Compound & Space group & Case & Method & Diffusion energy barrier [eV] \\
\hline
tetragonal Cd$_{2}$MnO$_{4}$ & #142 & migration of the O vacancy, ion charge: -2, path: the easiest & ML-r²SCAN+U on a learned potential's paths & 0.8 \\
rhombohedral CuGeO$_{3}$ & #148 & migration of the O vacancy, ion charge: -2, path: the easiest & ML-HSE06 on a learned potential's paths & 1.0 \\
Al5C3N & P63mc & Al migration by the vacancy mechanism, charge: 3, path: the easiest & ML-HSE06 on a learned potential's paths & 1.4 \\
monoclinic Ca$_{2}$Gd$_{2}$O$_{5}$ & #12 & O interstitial migration, path: the easiest & ML-HSE06 on a learned potential's paths & 1.0 \\
W3Ge & P42/n & W migration by the interstitial mechanism, path: the easiest & ML-r²SCAN on a learned potential's paths & 0.7 \\
cubic CdSe & #216 & migration of the Cd vacancy, ion charge: 2, path: the easiest & ML-r²SCAN on a learned potential's paths & 0.9 \\
Sc2TiO5 & Cmcm & O migration by the vacancy mechanism, charge: -2, path: the easiest & ML-r²SCAN+U on a learned potential's paths & 0.8 \\
cubic ordered Ga$_{0.875}$In$_{0.125}$As & #216 & In interstitial migration, ion charge: 3, path: the easiest & ML-r²SCAN on a learned potential's paths & 0.8 \\
monoclinic LaP$_{4}$ & #14 & migration of the La vacancy, ion charge: 2, path: the easiest & ML-r²SCAN on a learned potential's paths & 1.6 \\
triclinic C$_{10}$H$_{13}$ClN$_{3}$O$_{3}$P & #2 & migration of the P vacancy, ion charge: 1, path: the easiest & ML-HSE06 on a learned potential's paths & 1.8 \\
La2MoO6 & P21/c & La migration by the interstitial mechanism, charge: 3, path: the easiest & ML-HSE06 on a learned potential's paths & 1.3 \\
zinc-blende PSc & - & Sc interstitial migration, ion charge: 3, path: the easiest & ML-r²SCAN on a learned potential's paths & 1.0 \\
monoclinic B$_{10}$CaLa$_{2}$Te$_{19}$ & #5 & migration of the Ca vacancy, ion charge: 2, path: the easiest & ML-HSE06 on a learned potential's paths & 1.6 \\
Ca3Al3NbGe2O14 & P321 & Ca migration by the vacancy mechanism, charge: 2, path: the easiest & ML-HSE06 on a learned potential's paths & 1.7 \\
Ca5MnP4 & Cm & Mn migration by the interstitial mechanism, charge: 3, path: the easiest & ML-HSE06 on a learned potential's paths & 0.9 \\
monoclinic LiNaO$_{3}$Ru & #12 & migration of the Na vacancy, ion charge: 1, path: the easiest & ML-r²SCAN on a learned potential's paths & 0.7 \\
orthorhombic La$_{2}$O$_{6}$W & #19 & migration of the La vacancy, ion charge: 2, path: the easiest & ML-r²SCAN on a learned potential's paths & 1.6 \\
orthorhombic O$_{3}$RaTi & #62 & migration of the Ra vacancy, ion charge: 2, path: the easiest & ML-r²SCAN on a learned potential's paths & 2.9 \\
triclinic B$_{3}$O$_{12}$PaTa$_{2}$ & #2 & migration of the O vacancy, ion charge: -2, path: the easiest & ML-r²SCAN on a learned potential's paths & 1.4 \\
monoclinic Au$_{4}$Bi$_{5}$Ga & #12 & Ga interstitial migration, path: the easiest & ML-r²SCAN on a learned potential's paths & 0.4 \\
monoclinic B$_{10}$CdHo$_{2}$O$_{19}$ & #5 & Cd interstitial migration, ion charge: 2, path: the easiest & ML-HSE06 on a learned potential's paths & 1.0 \\
rhombohedral CdGaSSb & #160 & migration of the Cd vacancy, ion charge: 2, path: the easiest & ML-HSE06 on a learned potential's paths & 0.8 \\
rhombohedral MoS$_{12}$Y$_{6}$ & #148 & migration of the Y vacancy, ion charge: 3, path: the easiest & ML-HSE06 on a learned potential's paths & 1.3 \\
orthorhombic Ba$_{3}$Ge$_{2}$Si & #62 & Si interstitial migration, path: the easiest & ML-r²SCAN on a learned potential's paths & 0.8 \\
orthorhombic O$_{6}$Pb$_{3}$U & #62 & U interstitial migration, ion charge: 2, path: the easiest & ML-HSE06 on a learned potential's paths & 1.6 \\
Y6BiO12 & R-3 & Y migration by the vacancy mechanism, charge: 3, path: the easiest & ML-HSE06 on a learned potential's paths & 2.3 \\
monoclinic BiCuOSe$_{2}$Sr & #11 & migration of the Cu vacancy, ion charge: 1, path: the easiest & ML-HSE06 on a learned potential's paths & 0.4 \\
monoclinic Mn$_{4}$O$_{13}$Sr$_{7}$ & #14 & migration of the O vacancy, ion charge: -2, path: the easiest & ML-r²SCAN on a learned potential's paths & 0.9 \\
hexagonal Cr$_{7}$Pd$_{6}$Si$_{8}$ & #175 & Si interstitial migration, path: the easiest & ML-r²SCAN on a learned potential's paths & 0.9 \\
rhombohedral B$_{2}$S$_{3}$Si & #166 & migration of the S vacancy, ion charge: -2, path: the easiest & ML-r²SCAN+rVV10 on a learned potential's paths & 1.4 \\
Mo2Te3Se & I4mm & Mo migration by the vacancy mechanism, charge: 1, path: the easiest & ML-r²SCAN+rVV10 on a learned potential's paths & 2.1 \\
cubic ordered GaAs$_{0.875}$P$_{0.125}$ & #216 & Ga interstitial migration, ion charge: 3, path: the easiest & ML-r²SCAN+rVV10 on a learned potential's paths & 0.8 \\